CaFeAsCl (No. 156) was studied in ML-r2SCAN, where its widest phonon gap equals 4 cm-1.